{"formula": "Re3La on amorphous HfO2", "xc": "ML-DFT (r2SCAN)", "remark": "a learned potential made the glass", "unrelaxed work of separation [J/m²]": 2.76}
{"formula": "Be3Ti on amorphous ZrO2", "xc": "ML-DFT (r2SCAN)", "remark": "a learned potential made the glass", "unrelaxed work of separation [J/m²]": 3.70}
{"formula": "film of ScW on amorphous ZrO2", "xc": "ML-DFT (r2SCAN)", "remark": "a learned potential made the glass", "unrelaxed work of separation [J/m²]": 4.34}
{"formula": "film of crystalline Ta3TiN4 on amorphous SiO2", "xc": "ML-DFT (r2SCAN)", "remark": "a learned potential made the glass", "unrelaxed work of separation [J/m²]": 0.43}